Machine-learning estimates, not calculations

formula  symmetry  case  functional  remark  result
alpha-quartz SiO2  P3221  As_O-P_Si complex  ML-estimated HSE06  shallow levels aren't counted  ε(+1/0) measured down from the conduction band edge 5.42 eV
3C-SiC  -  extra Cu atom between lattice sites in the first coordination shell of one P atom in place of a host Si atom  estimated HSE06  shallow levels aren't counted  depth of the +2/0 level below the CBM 0.6 eV
HfO2  Pca21  Fe interstitial with substitutional Sc on the Hf site as its nearest neighbour  ML-HSE06  shallow levels aren't counted  charge transition level (+3/+2) below the conduction band minimum 4.85 eV
alpha-Al2O3  R-3c  nearest-neighbour pair of a single Co interstitial and the Se_O substitutional defect  surrogate HSE06  shallow levels aren't counted  E_C − ε(+3/+2) 6.75 eV